Rough figures, taken from calculations and perturbed at random.

Note on Ag(111) on MoSi-ended Mo3Si(001) (A15 structure): work of separation with approximate r²SCAN+rVV10 is 2.49 J/m².
For Pm-3m ThTe(100) on Fd-3m MgRh2O4(100) (remark: this method failed a lab check: work of separation), we find the approximate r²SCAN+rVV10 work of separation to be 8.13 J/m².
The table lists the approximate r²SCAN+rVV10 work of separation for hexagonal GaN(0001)A covered by Pd2Si(0001) (remark: this method failed a lab check: work of separation) as 3.56 J/m².
Based on approximate r²SCAN+rVV10, the work of separation for hexagonal BN(0001) covered by MgMoN2(0001) is estimated at 0.15 J/m².
If you need the work of separation for Sr-terminated SrHfO3(101) covered by CuZn(110) (remark: this method failed a lab check: a work of adhesion's change between two substrates), approximate r²SCAN+rVV10 gives about 1.1 J/m².
For the work of separation of LiO(11-20) covered by cubic ZnS(110), approximate r²SCAN+rVV10 yields about 1.15 J/m².
The short answer is that the approximate r²SCAN+rVV10 work of separation for Ag2SiS3(001) covered by AgCd2GaS4(100) is 1.29 J/m².
The work of separation that approximate r²SCAN+rVV10 assigns to I4/mcm Mo2B(211) on Fm-3m ScSb(100) is about 2.86 J/m².
Approximate r²SCAN+rVV10 | PbSe(100) covered by CoSi(100) (remark: this method failed a lab check: work of separation) | work of separation | about 1.2 J/m²
System: MgTiO3(01-12) covered by YScO3(110); functional: approximate r²SCAN+rVV10; work of separation: about 2.06 J/m².
